Estimates, from a fitted model

Columns: ML-estimated highest phonon frequency [cm⁻¹]; ML-estimated incompressibility [GPa]; ML-estimated volume per atom [Å³ per atom]; ML-estimated shear modulus [GPa]
In2NiSe4 (Fd-3m, no. 227): 255 41.1 24.3 17
Al0.088Nb0.2Si2.936Ti4.776: 457 140 15.55 100
As0.9Sb1.1S3: 371 22.3 23.8 14
Ba2HN16P9: 1543 116 11.94 71
CuF6Os: 607 26.0 13.15 15
Ba3K2S4: 242 31.5 32.5 17
Mg2La3P3O14: 1082 110 12.52 54
O3Ti: 998 85 10.99 53